Machine-learning estimates, not calculations

With surrogate r²SCAN+rVV10, we obtain for Pm-3m RuAl(111) on Pm-3m HoMg(100) an ideal work of separation (W_sep) of 4.1 J m⁻².
With surrogate r²SCAN+rVV10, we obtain for Pm-3m YPd3(100) on P63/mmc BaAgP(10-10) (remark: this method failed a lab check: work of separation) an ideal work of separation (W_sep) of 1.9 J m⁻².
Calculations on Pm-3m TiRu(110) on Pm-3m TaIr3(100) with surrogate r²SCAN+rVV10 yield an ideal work of separation (W_sep) of 5.4 J m⁻².
With surrogate r²SCAN+rVV10, we obtain for I41md TaAs(101) on P63/mmc Ru(0001) an ideal work of separation (W_sep) of 4 J m⁻².
Calculations on Pm-3m Ni3Si(111) on P4/nmm HfSiS(001) with surrogate r²SCAN+rVV10 yield an ideal work of separation (W_sep) of 1.3 J m⁻².
Calculations on Fd-3m ZrW2(110) on Pm-3m TbHg(110) with surrogate r²SCAN+rVV10 yield an ideal work of separation (W_sep) of 3.5 J m⁻².
With surrogate r²SCAN+rVV10, we obtain for I4/mmm Ca4P2O(001) on P63mc BeO(11-20) an ideal work of separation (W_sep) of 0.7 J m⁻².
With surrogate r²SCAN+rVV10, we obtain for a Ni(001)/La2O3(0001) (A-type sesquioxide structure) stack (remark: this method failed a lab check: a work of adhesion's change between two substrates) a separation work of 1.6 J m⁻².
With surrogate r²SCAN+rVV10, we obtain for Fm-3m ScB12(100) on P4/mbm Hf3Ge2(100) an ideal work of separation (W_sep) of 4.4 J m⁻².
Calculations on the cubic LiGa(110)/orthorhombic Zn2SnO4(001) [spinel (100)] interface with surrogate r²SCAN+rVV10 (remark: this method failed a lab check: work of separation) yield an ideal work of separation (W_sep) of 1.8 J m⁻².